# Output of a DFT surrogate for known or invented materials

ML-r2SCAN+rVV10 run on monoclinic Ag₃ZrTeI₅ [Cm, No. 8], (0 1 0)-oriented surface finished: surface energy σ = 0.26 J/m2
ML-r2SCAN run on AsHS2 [Pna21], (100) surface finished: surface energy σ = 0.07 J/m2
ML-r2SCAN+rVV10 run on triclinic KPrSnTe₂Se [P-1, No. 2], (1 -1 0)-oriented surface finished: surface energy σ = 0.34 J/m2
ML-r2SCAN run on NdGa31O48 [P1], (101) surface finished: surface energy σ = 1.32 J/m2
ML-r2SCAN+rVV10 run on rhombohedral CaSn₂As₂ [R-3m, No. 166], (01-18)-oriented surface finished: surface energy σ = 0.58 J/m2
ML-r2SCAN run on rhombohedral Lu₂CuNb₃ [R-3m, No. 166], (12-32)-oriented surface finished: surface energy σ = 1.79 J/m2
ML-r2SCAN run on hexagonal Si₃Sb₆PdPt₂ [P-62m, No. 189], (11-21)-oriented surface finished: surface energy σ = 0.62 J/m2
ML-r2SCAN run on rhombohedral MgScRh₄Ga₂ [R-3m, No. 166], (01-15)-oriented surface finished: surface energy σ = 1.97 J/m2
ML-r2SCAN run on rhombohedral K₂Se₂O₇ [R3, No. 146], (01-12)-oriented surface finished: surface energy σ = 0.18 J/m2
ML-r2SCAN run on monoclinic CaPtGaSn [C2/m, No. 12], (0 0 1)-oriented surface finished: surface energy σ = 0.92 J/m2
ML-r2SCAN run on La4P3 [R-3m], (01-18) surface finished: surface energy σ = 0.68 J/m2
ML-r2SCAN run on monoclinic CuSi₂Bi₃ [Cc, No. 9], (0 1 0)-oriented surface finished: surface energy σ = 0.45 J/m2